Estimates, from a fitted model

Columns: ML-estimated refractive index; ML-estimated Debye temperature [K]; ML-estimated formation energy [eV/atom]; ML-estimated melting point [K]; ML-estimated atomic volume [Å³]
N0.1Si0.9: 3.56 567 -0.07 1333 17.67
NdP5 (neodymium phosphide): 3.47 331 -0.66 1292 21.0
Al0.17Ga0.83As: 3.33 344 -0.46 1430 22.6
Bi2Cl18NReV: 2.12 141 -0.79 422 27.2
SrK2C2O6: 1.56 332 -2.23 1119 14.65
Ag2Gd4Na2Nb2O13: 2.12 365 -2.85 1720 13.44
Ce0.97La0.03O1.955 (cerium lanthanum oxide): 2.37 453 -3.81 2840 13.39
YbEuTiO5 (ytterbium europium titanium oxide): 2.07 417 -3.57 2248 13.04